Q: What does ML-r2SCAN meta-GGA give for monoclinic Bi₂Ag₃Cs₃(010) (#12)?
A: The ionization potential is 2.85 eV.

Q: What does ML-optB86b-vdW give for Na2ZnCd (Cmm2)?
A: The predicted band gap is 0.00 eV.

Q: What does ML-r2SCAN+rVV10 give for the CuAu(101)/polar orthorhombic hafnia-structured HfO₂(210) interface (remark: this method failed a lab check)?
A: The work of separation is 1.07 J/m².

Task: estimate the ML-RPBE result for cubic Al₂Rh(210) (#205).
Answer: adsorption energy of OH by RPBE -1.13 eV